| formula | space group | functional | C$_{abs}$/V of a small sphere in water (400–700 nm) [μm²/μm³] |
|---|---|---|---|
| orthorhombic Au$_{3}$Pt$_{3}$As$_{2}$ | Cmcm, No. 63 | ML-r2SCAN meta-GGA | 14.7 |
| tetragonal Rh$_{2}$Pt$_{6}$P$_{3}$ | I4$_{1}$md, No. 109 | ML-r2SCAN meta-GGA | 14.3 |
| tetragonal Ga$_{5}$Ir$_{4}$Mg | P4/mmm, No. 123 | ML-r2SCAN meta-GGA | 15.6 |
| tetragonal Sr$_{6}$La$_{2}$In$_{4}$Bi$_{3}$Sb | P4/mmm, No. 123 | ML-r2SCAN meta-GGA | 15.9 |
| Zr5Ga2Ni5Au2 | I4/mmm | ML-r2SCAN meta-GGA | 12.0 |
| orthorhombic La$_{6}$AgAl$_{5}$ | Cmmm, No. 65 | ML-r2SCAN meta-GGA | 15.5 |
| tetragonal Sr$_{3}$PPd$_{22}$Ru$_{5}$ | P4/mmm, No. 123 | ML-r2SCAN meta-GGA | 15.2 |
| tetragonal CaIn$_{2}$Sn$_{2}$ | P4/mbm, No. 127 | ML-r2SCAN meta-GGA | 10.1 |
| tetragonal YTiMn$_{2}$ | P4/mmm, No. 123 | ML-r2SCAN meta-GGA | 18.8 |
| tetragonal GaPt$_{9}$In$_{2}$ | P4/mmm, No. 123 | ML-r2SCAN meta-GGA | 10.8 |
| CoIrGe | P4/nmm | ML-r2SCAN meta-GGA | 12.6 |
| tetragonal CaYInZn | P4mm, No. 99 | ML-r2SCAN meta-GGA | 16.8 |
| cubic ZnLa$_{5}$Te$_{8}$ | F-43m, No. 216 | ML-r2SCAN meta-GGA | 4.64 |
| orthorhombic LaGa$_{10}$Ag$_{2}$ | Fmmm, No. 69 | ML-r2SCAN meta-GGA | 7.22 |
| Sc5Ta3B4C6 | P3m1 | ML-r2SCAN meta-GGA | 14.1 |
| PdPt2Zn2 | R-3m | ML-r2SCAN meta-GGA | 20.2 |
| orthorhombic Ba$_{12}$Cu$_{3}$Pd$_{6}$RhSe | Pmmm, No. 47 | ML-r2SCAN meta-GGA | 20.2 |
| orthorhombic BaAg$_{4}$ | Fmmm, No. 69 | ML-r2SCAN meta-GGA | 33.8 |
| tetragonal Ca$_{2}$AuSb$_{7}$ | P4mm, No. 99 | ML-r2SCAN meta-GGA | 15.0 |
| tetragonal MgZn$_{5}$Al | P4/mmm, No. 123 | ML-r2SCAN meta-GGA | 6.00 |
| Ni8Pb2Bi | P-1 | ML-r2SCAN meta-GGA | 17.9 |
| monoclinic RaThZnBi$_{2}$Au$_{4}$ | C2/m, No. 12 | ML-r2SCAN+rVV10 | 15.1 |
| orthorhombic TaCr$_{2}$TeSe | Pnma, No. 62 | ML-r2SCAN+rVV10 | 12.0 |
| hexagonal Ca$_{2}$Ni$_{2}$Pd$_{3}$In | P-62m, No. 189 | ML-r2SCAN meta-GGA | 20.4 |